README: all listed values are machine-learned estimates of what the stated method would give and should not be cited as calculations or measurements. Some random noise has been added.

Property: relaxed separation energy per unit area; system: Mg(0001) bonded to CrB-type YSi(010) with 1.3e15 atoms/cm² of carbon in between (remark: this method has passed no lab check, and failed one on pairs that react); ML-estimated r2SCAN+rVV10 value: 1.35 J m⁻².
The ML-estimated r2SCAN+rVV10 result for the work of adhesion (energy per area to part the interface into relaxed surfaces, leaving the impurity where the energy is lower) of the Bi(0001)/A-type sesquioxide-type La$_2$O$_3$(0001) junction incorporating chlorine at an areal density of 8.3 nm^-2 (remark: this method failed a lab check: a work of adhesion's change between two substrates) is 0.7 J m⁻².
The ML-estimated r2SCAN meta-GGA relaxed adhesion energy (work per area to split the interface, minimized over which surface keeps the impurity) for B-terminated aluminium diboride-type ZrB$_2$(0001) coated with Sn(100), with zirconium at an areal density of 2.7 nm^-2 at the boundary (remark: not checked against measurements) is 1.7 J m⁻².
For the Cu(111)/X1 oxyorthosilicate-type La$_2$SiO$_5$(100) interface after the addition of manganese at 4.8 atoms per nm² (remark: not checked against measurements), ML-estimated r2SCAN meta-GGA gives the work of separation as 1.36 J m⁻².
Here the work of separation for CuAu(101) on SiC(10$\bar{1}$0) (4H type) with an amount of hydrogen equivalent to 0.75 ML trapped beneath the film (remark: not checked against measurements) is given by ML-estimated r2SCAN meta-GGA as 0.0 J m⁻².
Density functional theory with ML-estimated r2SCAN meta-GGA puts the work of separation after relaxation for the RuAl(110)/rhenium diboride-type ReB$_2$(11$\bar{2}$0) interface with oxygen at a dose of 4.0e14 cm^-2 (remark: not checked against measurements) at about 2.78 J m⁻².
For the impurity-modified work of separation of Cu(001) on SiO$_2$(101) (α-cristobalite type) with 11.0 atoms of carbon per square nanometre between them (remark: not checked against measurements), ML-estimated r2SCAN meta-GGA yields about 0.0 J m⁻².
Applied to Rh(111) in contact with rutile-type IrO$_2$(101) across an interface containing aluminum at a dose of 2.0e14 cm^-2 (remark: this method has passed no lab check, and failed one on pairs that react), ML-estimated r2SCAN+rVV10 gives the relaxed interfacial work of separation as about 2.5 J m⁻².
Here the interfacial work of separation for the Nb(110)/rock salt-type MgO(001) interface with an amount of sulfur equivalent to 1/4 ML (remark: this method failed a lab check: a work of adhesion's change between two substrates) is given by ML-estimated r2SCAN+rVV10 as about 0.6 J m⁻².
The ML-estimated r2SCAN+rVV10 impurity-modified work of separation for an interface holding nitrogen at an areal density of 7.3 nm^-2 between Mo(110) and SiO$_2$(0001) (quartz type) (remark: this method failed a lab check: a work of adhesion's change between two substrates) is 0.2 J m⁻².
The ML-estimated r2SCAN meta-GGA prediction for the work of separation of Rh(111) on In$_2$O$_3$(0001) (corundum type) with chlorine at a coverage of 0.62 ML between them (remark: not checked against measurements) is about 0.3 J m⁻².
Note on W(110) deposited over 9.5 atoms of carbon per square nanometre on TaN(10$\bar{1}$0) (tungsten carbide type) (remark: this method has passed no lab check, and failed one on pairs that react): work of separation (relaxed, with the impurity staying on whichever surface gives the lower energy) with ML-estimated r2SCAN+rVV10 is 1.3 J m⁻².
We consider MnP-type NiGe(210) covered first with boron at a dose of 1.0e15 cm^-2 and then with TiN(001) (remark: not checked against measurements), for which the ML-estimated r2SCAN meta-GGA work of separation is about 1.19 J m⁻².
When the Ir(001)/zircon-type YVO$_4$(100) junction incorporating boron at 0.58 monolayer coverage (remark: not checked against measurements) is treated with ML-estimated r2SCAN meta-GGA, the film-substrate work of separation (including relaxation, with the impurity remaining on the surface where it is more stable) is 0.6 J m⁻².
ML-estimated r2SCAN+rVV10 puts the relaxed film-substrate work of separation for the Li(110)-on-Nb-terminated aluminium diboride-type NbB$_2$(0001) interface carrying 2.4e14 atoms/cm² of oxygen (remark: this method has passed no lab check, and failed one on pairs that react) at 2.4 J m⁻².
Note on CoAl(110) on Hf-terminated aluminium diboride-type HfB$_2$(0001) with hydrogen at 4.7 atoms per nm² between them (remark: this method has passed no lab check, and failed one on pairs that react): interfacial work of separation with ML-estimated r2SCAN+rVV10 is about 3.69 J m⁻².
If you need the relaxed work of separation for Mo(110) deposited over 5.9e14 carbon atoms per square centimetre on matlockite-type LaOCl(001) (remark: not checked against measurements), ML-estimated r2SCAN meta-GGA gives about 0.03 J m⁻².
The ML-estimated r2SCAN meta-GGA relaxed work of separation for Pd(111) deposited over 1.4e15 chlorine atoms per square centimetre on ZrO$_2$(001) (tetragonal zirconia type) (remark: not checked against measurements) is 0.3 J m⁻².
